Machine-learning estimates, not calculations

| formula | method | remark | work of separation [J m⁻²] |
|---|---|---|---|
| Fm-3m RbF(100) on P-43m Cu3NbSe4(100) | estimated r²SCAN+rVV10 | - | 0.59 |
| Na2S5(001) on Ho2O2Se(01-11) | estimated r²SCAN+rVV10 | - | 0.5 |
| RhSi(111) on Nb3Te(111) | estimated r²SCAN+rVV10 | - | 4.29 |
| Cu2SnTe3(121) on Be(10-10) | estimated r²SCAN+rVV10 | - | 1.04 |
| TaN(11-20) (P-62m) on TiAl(001) | estimated r²SCAN+rVV10 | - | 5.58 |
| cubic ZnS(100) on SrMoO4(001) | estimated r²SCAN+rVV10 | - | 0.84 |
| P63/mmc C(0001) on I4/mcm Ta2B(101) | estimated r²SCAN+rVV10 | - | 1.31 |
| HfSiO4(110) on Li3Sb(100) | estimated r²SCAN+rVV10 | - | 0.76 |
| LuPO4(110) on SnO2(101) | estimated r²SCAN+rVV10 | - | 0.97 |
| Hf2S(0001) on MoSi2(101) | estimated r²SCAN+rVV10 | - | 4.46 |
| MgCu2(100) on β-W(110) | estimated r²SCAN+rVV10 | - | 3.92 |
| Os(0001) in contact with SiO2(001) (α-cristobalite structure) | estimated r²SCAN+rVV10 | this method failed a lab check: a work of adhesion's change between two substrates | 2.03 |
| P6/mmm YSi2(11-20) on I4/mmm Sr4As2O(110) | estimated r²SCAN+rVV10 | this method failed a lab check: work of separation | 0.62 |
| Ti(10-10) on SrTe(100) | estimated r²SCAN+rVV10 | this method failed a lab check: work of separation | 1.41 |
| F-43m CuI(100) on P3121 BaZnO2(10-12) | estimated r²SCAN+rVV10 | - | 0.83 |
| TiSi2(010) (Cmcm) on PdCu3(100) | estimated r²SCAN+rVV10 | - | 4.28 |
| ZrRu(110) on LiBr(110) | estimated r²SCAN+rVV10 | this method failed a lab check: work of separation | 0.88 |
| Y5Ge3(0001) on Zr2InN(0001) | estimated r²SCAN+rVV10 | - | 2.89 |
| Im-3m Na(100) on Pnma BaCu2S2(100) | estimated r²SCAN+rVV10 | this method failed a lab check: work of separation | 1.08 |
| GaS(0001) on LiO(0001) | estimated r²SCAN+rVV10 | - | 0.37 |
| Pd2Si(11-21) on Ni2Si(001) | estimated r²SCAN+rVV10 | - | 3.17 |
| Cmcm LaRh(001) on R-3m Ba3As2O8(01-12) | estimated r²SCAN+rVV10 | this method failed a lab check: work of separation | 1.3 |
| Pm-3m ZrRu(100) on Fm-3m Pd(110) | estimated r²SCAN+rVV10 | - | 5.03 |
| Ba(110) on LiYF4(101) (scheelite structure) | estimated r²SCAN+rVV10 | this method failed a lab check: a work of adhesion's change between two substrates | 0.52 |
| NiS(02-21) on NbIr3(110) | estimated r²SCAN+rVV10 | - | 3.29 |
| NiAl(110) on AgIn5Se8(001) | estimated r²SCAN+rVV10 | this method failed a lab check: work of separation | 0.69 |
| MoC(10-10) on KBr(100) | estimated r²SCAN+rVV10 | this method failed a lab check: work of separation | 0.4 |
| Ag(100) on B13C2(01-15) | estimated r²SCAN+rVV10 | - | 2.17 |
| Y(0001) in contact with C-terminated Ti3AlC(001) (antiperovskite type) | estimated r²SCAN+rVV10 | this method has passed no lab check, and failed one on pairs that react | 2.61 |
| Nb5Ge3(110) on NaBr(110) | estimated r²SCAN+rVV10 | this method failed a lab check: work of separation | 0.77 |
| LuMg(100) on CdCl2(0001) | estimated r²SCAN+rVV10 | this method failed a lab check: work of separation | 1.95 |
| PdCu3(100) on Ni2Ge(101) | estimated r²SCAN+rVV10 | - | 3.37 |